All results below come from a machine-learned surrogate that estimates what the named method would give; none is a calculation or measurement. Some random noise has been added.

We report the surrogate DFT-HSE06 E_bind for neutral defects (> 0 is attractive) for the v_Ge-Ru_i associate in diamond-cubic Ge (Fd-3m) as 3.3 eV.
Note on a complex of a substitutional beryllium atom and a substitutional hafnium atom in germanium: binding energy of the complex for neutral pair from neutral constituents (positive means attraction) with surrogate DFT-HSE06 is 0.53 eV.
[surrogate DFT-HSE06] The pairing energy (neutral pair from neutral constituents, positive = bound) for the (V_Si–Sb_Ge) defect complex in zinc-blende SiGe (an ordered alloy) is 1.9 eV.
Evaluating the pair binding energy (energy released on pairing) for neutral pair from neutral constituents for an As dopant on a Si site adjacent to the Ge vacancy in zinc-blende SiGe (F4̄3m, #216, chemically ordered alloy) with surrogate DFT-HSE06 gives 1.52 eV.
Applied to Br on Si's site next to Zn on Ge's site in zinc-blende SiGe (F-43m, an ordered alloy), surrogate DFT-HSE06 gives the binding energy (positive if they attract) (between neutral defects) as 2.4 eV.
Note that the surrogate DFT-HSE06 binding energy Eb (neutral pair from neutral constituents, isolated defects minus complex) for the Ti-F pair (Ti_i–F_i) in germanium is about 1.3 eV.
Property: binding energy Eb for neutral defects (> 0 is attractive); system: a substitutional Co atom complexed with a substitutional Fe atom in diamond-cubic germanium (Fd-3m, #227); surrogate DFT-HSE06 value: 0.8 eV.
